Machine-learning estimates for known or invented materials:

ML-RPBE run on Pm8Hg2Ge3Se12(0001) surface in R-3m finished: E_ads(H) from RPBE = 0.40 eV
ML-DFT-r2SCAN run on BaNa2S2(1 0 1) surface in I4_1/amd finished: E_surf = 0.44 J m-2
ML-HSE06 + spin-orbit coupling run on AlP–In0.625Ga0.375As0.9375P0.0625 heterointerface, coherently strained to (001)-oriented GaAs (remark: this method failed a lab check) finished: CBO (In0.625Ga0.375As0.9375P0.0625 − AlP) = -0.14 eV
an ML model of a learned potential run on amorphous Sn39Sc33As28 oxide finished: density ρ = 4.21 g/cm³
ML-DFT-HSE06 run on Ba16Sr7HgU8O48 in I4/mmm finished: ε_inf = 3.68
ML-DFT-HSE06 run on Ba4Mn3O10 in Cmce finished: estimated bandgap energy = 3.76 eV
ML-r2SCAN+D3 run on amorphous Sb14As12Se74 (remark: a learned potential made the glass) finished: energy of formation = -0.02 eV/atom
ML-r2SCAN+rVV10 run on Fm-3m SnTe(110) on F-43m CdTe(110) (remark: this method failed a lab check) finished: work of separation W_sep = 0.56 J m-2
ML-DFT-r2SCAN run on HgBe3Te4 in P-43m, paired Te-on-Be and Be-on-Te antisites, charge: 0 finished: energy cost of swapping two nearby atoms = 4.87 eV
ML-DFT-r2SCAN run on amorphous Co76B14Ti10 (remark: a learned potential made the glass; the modulus is about 15% above a fully relaxed glass's) finished: E = 166 GPa
ML-DFT-HSE06 run on Na5SiAs3 in P2_1/c, Li substituting for As (remark: further charges may be stable) finished: trap level Et − Ev (0/-1) = 1.03 eV
ML-DFT-r2SCAN run on Rb2HgH4 in Pnma finished: hole effective mass = 2.25 m_e
ML-r2SCAN+rVV10 run on AgSe4 in P21/c, (10-2) surface finished: vacuum work function = 5.06 eV
ML-RPBE run on CsHo4HfRu2Te2(1 0 3) surface in P4/mmm finished: E_ads(H) from RPBE = -0.59 eV
ML-r2SCAN+rVV10 run on amorphous 70.5HfO2–13.6Ta2O5–15.9ZrO2 (mol%) (remark: a learned potential made the glass) finished: formation energy E_f = -3.55 eV/atom
ML-DFT-HSE06 run on Y3VO5(OH)3(0001) surface in R-3m, from the bulk band edges finished: ionization potential (IP) = 4.19 eV
ML-r2SCAN+rVV10 run on Ni (111)/Sn-terminated Ti2SnC (0001) (211 MAX structure) interface (remark: this method failed a lab check) finished: work of separation W_sep = 3.20 J m-2
ML-r2SCAN+rVV10 run on Li3MgGa2 in C2/m finished: B0 = 38.4 GPa
ML-DFT-HSE06 run on amorphous As51Mg37La12 oxide (remark: a learned potential made the glass) finished: estimated bandgap with tail states = 4.82 eV
ML-r2SCAN+rVV10 with HSE06 band edges run on SrTiO3 (100)/LaFeO3 (001) stack, fit 2 finished: VBO (SrTiO3 − LaFeO3) = -0.52 eV
ML-DFT-HSE06 run on Sc3RhTe in Pnma finished: estimated bandgap energy = 0.00 eV
ML-r2SCAN+rVV10 run on Cs2MnAl4Si2 in I4/mmm finished: shear modulus = 21.9 GPa
ML-DFT-r2SCAN run on Zn7As2Te9 in P-4m2 finished: shear modulus = 20.3 GPa
ML-DFT-r2SCAN run on Ni3Sr on amorphous ZrO2 (remark: a learned potential made the glass; this method failed a lab check) finished: metal gate effective work function = 3.60 eV